amorphous B39Si32Ca18Al11 oxide by ML-r2SCAN meta-GGA (remark: a learned potential made the glass) -> static dielectric constant 5.79
glassy Nb2O5-HfO2-ZrO2-SiO2 (29.3 mol% ZrO2, 22 mol% Nb2O5 and 8.5 mol% SiO2, balance HfO2) by ML-r2SCAN meta-GGA (remark: a learned potential made the glass) -> static dielectric constant 19.4
glassy Ge21S20Se59 by ML-r2SCAN meta-GGA (remark: a learned potential made the glass) -> static dielectric constant 6.92
amorphous Zn78Ga14Nb8 oxide by ML-r2SCAN meta-GGA (remark: a learned potential made the glass) -> static dielectric constant 14.0
glassy BaO-Al2O3-ZnO-SiO2 (25.3 mol% ZnO, 19.5 mol% SiO2 and 14.9 mol% Al2O3, balance BaO) by ML-r2SCAN meta-GGA (remark: a learned potential made the glass) -> static dielectric constant 11.0
glassy S64Sc26Te10 by ML-r2SCAN meta-GGA (remark: a learned potential made the glass) -> static dielectric constant 17.4
amorphous Sc41Hf32Co27 oxide by ML-r2SCAN meta-GGA (remark: a learned potential made the glass) -> static dielectric constant 19.0
glassy Sr0.8Si0.2OxNy (N/(N+O) = 0.16) by ML-r2SCAN meta-GGA (remark: a learned potential made the glass) -> static dielectric constant 13.9
amorphous Zn59S17In14Si10 oxide by ML-r2SCAN meta-GGA (remark: a learned potential made the glass) -> static dielectric constant 10.6
glassy HfO2-TiO2-La2O3 (37.9 mol% TiO2 and 2.6 mol% La2O3, balance HfO2) by ML-r2SCAN meta-GGA (remark: a learned potential made the glass) -> static dielectric constant 22.6
glassy Bi2O3-ZrO2 (39.9 mol% Bi2O3, balance ZrO2) by ML-r2SCAN meta-GGA (remark: a learned potential made the glass) -> static dielectric constant 25.4
amorphous Te33H63O4 at 1.826 g/cm³ by ML-r2SCAN meta-GGA (remark: a learned potential made the glass) -> static dielectric constant 13.7
glassy GeO2-Lu2O3-HfO2-SiO2 (18.6 mol% HfO2, 9.8 mol% SiO2 and 9.3 mol% Lu2O3, balance GeO2) by ML-r2SCAN meta-GGA (remark: a learned potential made the glass) -> static dielectric constant 9.6
glassy Al2O3-B2O3-SiO2 (16.7 mol% B2O3 and 14.8 mol% SiO2, balance Al2O3) by ML-r2SCAN meta-GGA (remark: a learned potential made the glass) -> static dielectric constant 7.23
amorphous Hf53Nb29Al9La9 oxide by ML-r2SCAN meta-GGA (remark: a learned potential made the glass) -> static dielectric constant 19.7
glassy La0.68Si0.2Ca0.12OxNy (N/(N+O) = 0.5) by ML-r2SCAN meta-GGA (remark: a learned potential made the glass) -> static dielectric constant 24.9
glassy Bi32Si15Te53 by ML-r2SCAN meta-GGA (remark: a learned potential made the glass) -> static dielectric constant 24.7
amorphous Si75Nb21Zn4 oxide by ML-r2SCAN meta-GGA (remark: a learned potential made the glass) -> static dielectric constant 5.68
glassy Sc2O3-GeO2-P2O5 (33.3 mol% Sc2O3 and 5.6 mol% P2O5, balance GeO2) by ML-r2SCAN meta-GGA (remark: a learned potential made the glass) -> static dielectric constant 11.8
glassy Ta2O5-Bi2O3-WO3 (21.4 mol% WO3 and 17.9 mol% Bi2O3, balance Ta2O5) by ML-r2SCAN meta-GGA (remark: a learned potential made the glass) -> static dielectric constant 20.2
amorphous Si57Y30Te13 oxide by ML-r2SCAN meta-GGA (remark: a learned potential made the glass) -> static dielectric constant 9.0
glassy Al2O3-BaO-CaO (37.8 mol% BaO and 4.7 mol% CaO, balance Al2O3) by ML-r2SCAN meta-GGA (remark: a learned potential made the glass) -> static dielectric constant 10.0
amorphous Ni52Ta48 oxide by ML-r2SCAN meta-GGA (remark: a learned potential made the glass) -> static dielectric constant 16.3
glassy Ti0.37Si0.37Ge0.26O2 by ML-r2SCAN meta-GGA (remark: a learned potential made the glass) -> static dielectric constant 7.9
glassy SiO2-Y2O3-Al2O3 (18.1 mol% Y2O3 and 11 mol% Al2O3, balance SiO2) by ML-r2SCAN meta-GGA (remark: a learned potential made the glass) -> static dielectric constant 8.1
glassy Nb0.92Hf0.08O2.46 by ML-r2SCAN meta-GGA (remark: a learned potential made the glass) -> static dielectric constant 23.4
glassy Si0.68Sr0.19Ba0.13OxNy (N/(N+O) = 0.46) by ML-r2SCAN meta-GGA (remark: a learned potential made the glass) -> static dielectric constant 9.9
amorphous Nb43Y29Hf28 oxide by ML-r2SCAN meta-GGA (remark: a learned potential made the glass) -> static dielectric constant 21.0
amorphous Sn72B15Si13 oxide by ML-r2SCAN meta-GGA (remark: a learned potential made the glass) -> static dielectric constant 11.9
glassy Ta0.84Ba0.08Ge0.08O2.34 by ML-r2SCAN meta-GGA (remark: a learned potential made the glass) -> static dielectric constant 17.6
amorphous Mg65B35 oxide by ML-r2SCAN meta-GGA (remark: a learned potential made the glass) -> static dielectric constant 8.0
amorphous Ni61Si25Al14 oxide by ML-r2SCAN meta-GGA (remark: a learned potential made the glass) -> static dielectric constant 8.8